Please note that all values here are machine-learned estimates of the indicated method's results, not actual calculations or measurements. Some random noise has been added.

Turning to Cu(111) in contact with MoO$_{2}$(100) across an interface containing 2.4 atoms of B per square nanometre (remark: this method has passed no lab check, and failed one on pairs that react), the ML-estimated r2SCAN+rVV10 impurity-modified work of separation amounts to 1.6 J m⁻².
What does ML-estimated r2SCAN give for the segregation energy (dopant energy at the best interface site minus that inside the semiconductor) of Se substituting for Ge at the Sr/Ge(111) interface (remark: an idealized interface)? -1.79 eV.
Checked the ML-estimated r2SCAN interfacial work of separation for an interface holding 7.2 atoms of O per square nanometre between Na(110) and corundum-type Al$_{2}$O$_{3}$(0001) (remark: not checked against measurements) and got about 2.5 J m⁻².
In the case of an interface between Pd$_{5}$B$_{2}$ (relaxed from COD 1525620) and Si(100) containing Zr at an interstitial site (remark: an idealized interface), the best-site segregation energy from ML-estimated r2SCAN is -2.8 eV.
The ML-estimated HSE06 functional places the binding energy (energy cost of separating the pair) for neutral defects for Ni on In's site next to Y on Ga's site in CuAu-I ordered InGaAs2 (P-4m2, an ordered alloy) at about 0.4 eV.
ML-estimated r2SCAN+rVV10 predicts the work of separation after relaxation for an interface holding H at 0.21 monolayer coverage between Ti(0001) and Sr-terminated SrHfO$_{3}$(010) (remark: this method failed a lab check: a work of adhesion's change between two substrates) to be about 1.62 J m⁻².
ML-estimated HSE06 E_bind for neutral pair from neutral constituents (positive = bound) for Ag on Ge's site next to interstitial Mn in diamond-cubic Ge (Fd-3m): 1.83 eV.
In ML-estimated r2SCAN+rVV10, the work of adhesion (energy per area to part the interface into relaxed surfaces, leaving the impurity where the energy is lower) associated with Ta(110) deposited over an amount of Al equivalent to 1 ML on ZrN(001) (remark: this method has passed no lab check, and failed one on pairs that react) is 2.24 J m⁻².
The short answer is that the ML-estimated HSE06 full dissociation energy (cost of separating the cluster into a vacancy and individual dopants, all neutral) for a vacant site bordered by one Te and two Be in substitutional positions in diamond-cubic Ge (Fd3̄m) is about 3.8 eV.
For the Ti–Ti complex (Ti_i–Ti_Ge) in rutile germanium dioxide, the complex binding energy (neutral pair from neutral constituents, > 0 is attractive) at the ML-estimated HSE06 level of theory is about 1.4 eV.
Next is the Mo(110)/YF$_{3}$(010) interface with 1/3 ML of O (remark: this method failed a lab check: a work of adhesion's change between two substrates), where ML-estimated r2SCAN+rVV10 puts the impurity-modified work of separation at 0.8 J m⁻².
